Estimated by a model fitted to DFT

Within estimated r2SCAN+rVV10, the BaAg<sub>5</sub>(11-21)/ScS(100) interface is found to have a work of separation of 0.88 J/m².
the ScTe(10-10)/SrIn<sub>2</sub>P<sub>2</sub>(0001) interface was studied in estimated r2SCAN+rVV10 (remark: this method failed a lab check: work of separation), where its work of separation equals 0.93 J/m².
the Cu<sub>3</sub>Sn(100)/Ir(111) interface was studied in estimated r2SCAN+rVV10, where its work of separation equals 4.09 J/m².
Within estimated r2SCAN+rVV10, Fm-3m NbN(100) on Pbcn Rh2S3(001) (remark: this method failed a lab check: work of separation) is found to have a work of separation of 1.75 J/m².
Within estimated r2SCAN+rVV10, the ZrB<sub>12</sub>(100)/NbTe<sub>2</sub>(10-1) interface is found to have a work of separation of 0.63 J/m².
Within estimated r2SCAN+rVV10, BeO(10−10) (wurtzite structure) with an AgMg(110) overlayer (remark: this method failed a lab check: a work of adhesion's change between two substrates) is found to have a work of separation of 0.95 J/m².
P63/mmc Ti2InN(0001) on I4/mmm NbPd3(112) was studied in estimated r2SCAN+rVV10, where its work of separation equals 4.7 J/m².
Within estimated r2SCAN+rVV10, the Cu(100)/cubic ZnS(111)B interface (remark: this method failed a lab check: work of separation) is found to have a work of separation of 1.37 J/m².
Within estimated r2SCAN+rVV10, the CoO(100)/BaSnO<sub>3</sub>(100) interface is found to have a work of separation of 2.55 J/m².
Sc(0001) on TiB(101) (FeB structure) was studied in estimated r2SCAN+rVV10 (remark: this method has passed no lab check, and failed one on pairs that react), where its work of separation equals 3.9 J/m².
Within estimated r2SCAN+rVV10, the LaMg<sub>3</sub>(100)/Sb<sub>2</sub>TeSe<sub>2</sub>(0001) interface (remark: this method failed a lab check: work of separation) is found to have a work of separation of 1.72 J/m².
Pm-3m KMgH3(100) on Pm-3m KZnF3(100) was studied in estimated r2SCAN+rVV10, where its work of separation equals 1.05 J/m².
Nb<sub>2</sub>C(01−11) (anti-CdI2 structure) with an AgMg(110) overlayer was studied in estimated r2SCAN+rVV10 (remark: this method has passed no lab check, and failed one on pairs that react), where its work of separation equals 2.32 J/m².
Within estimated r2SCAN+rVV10, the Fe<sub>3</sub>Al<sub>2</sub>Si<sub>4</sub>(010)/CdZnTe<sub>2</sub>(112) [zincblende (110)] interface (remark: this method failed a lab check: work of separation) is found to have a work of separation of 1.33 J/m².
the Hf<sub>5</sub>Al<sub>3</sub>N(10-10)/Ti<sub>3</sub>B<sub>4</sub>(001) interface was studied in estimated r2SCAN+rVV10, where its work of separation equals 3.12 J/m².
the As(0001)/tetragonal MoO<sub>2</sub>(101) interface was studied in estimated r2SCAN+rVV10, where its work of separation equals 0.76 J/m².
Within estimated r2SCAN+rVV10, the InAs(111)A/B(10-11) interface is found to have a work of separation of 1.95 J/m².
Within estimated r2SCAN+rVV10, the WSi<sub>2</sub>(101)/MoSe<sub>2</sub>(0001) interface (remark: this method failed a lab check: work of separation) is found to have a work of separation of 0.36 J/m².
Within estimated r2SCAN+rVV10, the NbTe<sub>2</sub>(10-1)/Nb<sub>3</sub>Sn(100) interface is found to have a work of separation of 1.79 J/m².
the Rb<sub>2</sub>Se<sub>3</sub>(010)/Zn<sub>3</sub>P<sub>2</sub>(001) interface was studied in estimated r2SCAN+rVV10, where its work of separation equals 0.74 J/m².
the LaCu<sub>2</sub>(10-10)/K(110) interface was studied in estimated r2SCAN+rVV10, where its work of separation equals 0.97 J/m².
the Sn(100)/CuTe(001) interface was studied in estimated r2SCAN+rVV10, where its work of separation equals 0.46 J/m².
the Pt<sub>2</sub>Si(100)/Gd<sub>2</sub>BiO<sub>2</sub>(001) interface was studied in estimated r2SCAN+rVV10, where its work of separation equals 3 J/m².
the MnS(100)/Cu<sub>3</sub>VS<sub>4</sub>(110) interface was studied in estimated r2SCAN+rVV10, where its work of separation equals 0.77 J/m².
the YMg(100)/SrNbO<sub>3</sub>(010) interface was studied in estimated r2SCAN+rVV10, where its work of separation equals 2.04 J/m².
Within estimated r2SCAN+rVV10, the CdSnAs<sub>2</sub>(110)/ScAlO<sub>3</sub>(100) interface is found to have a work of separation of 0.58 J/m².
Within estimated r2SCAN+rVV10, the La<sub>2</sub>O<sub>2</sub>S(0001)/Bi<sub>2</sub>Se<sub>3</sub>(0001) interface is found to have a work of separation of 0.44 J/m².
Within estimated r2SCAN+rVV10, Tl(0001) on VN(110) (rock salt structure) (remark: this method has passed no lab check, and failed one on pairs that react) is found to have a work of separation of 1.45 J/m².
Au(001) on MgAl2O4(001) (spinel structure) was studied in estimated r2SCAN+rVV10 (remark: this method failed a lab check: a work of adhesion's change between two substrates), where its work of separation equals 0.73 J/m².
Within estimated r2SCAN+rVV10, the ZrNi<sub>3</sub>(10-10)/PrOI(001) interface (remark: this method failed a lab check: work of separation) is found to have a work of separation of 0.58 J/m².
Within estimated r2SCAN+rVV10, the HfSi(001)/Sn(101) interface is found to have a work of separation of 1.87 J/m².
Within estimated r2SCAN+rVV10, the Te(10-10)/Cu<sub>2</sub>HgSiTe<sub>4</sub>(110) interface is found to have a work of separation of 0.4 J/m².